Surrogate-model predictions

## I4/mmm MoSi2 (001)/Fm-3m RbCl (100)
ML-r2SCAN+rVV10 results
remark: this method failed a lab check: work of separation
work of separation (WoS): 0.4 J m-2

## I4/mmm WSi2(110) on Fm-3m Ac(111)
ML-r2SCAN+rVV10 results
work of separation (WoS): 2.7 J m-2

## Pbcn Mo2C (010)/P63/mmc Ta2GaC (0001)
ML-r2SCAN+rVV10 results
work of separation (WoS): 5.2 J m-2

## P63/mmc NiSb(10-10) on Pm-3m Ti3InN(111)
ML-r2SCAN+rVV10 results
work of separation (WoS): 2.4 J m-2